Approximate values from a learned model for known or invented materials (not simulated directly).

We ran ML-r2SCAN+rVV10 on the (102) surface plane of Sr₃SiI₂ (Fddd, orthorhombic) and found that its ionization energy is 2.88 eV.
When a-Si₀.₈₂Y₀.₁₃Al₀.₀₅O₀.₅₅N₀.₉ is calculated with ML-r2SCAN+rVV10 (remark: a learned potential made the glass), the density is 3.24 g/cm³.
We ran ML-r2SCAN+rVV10 with HSE06 band edges on the PtCoO₂(0001) (R3̄m)/BaSiO₃(001) (P2₁2₁2₁) interface, lattice match 2 (remark: this method failed a lab check) and found that its electron barrier is 2.17 eV.
We ran ML-HSE06 on the (001) surface plane of Ba₃Ti₂O₇ (I4/mmm, tetragonal) (from the bulk band edges) and found that its ionization energy is 3.92 eV.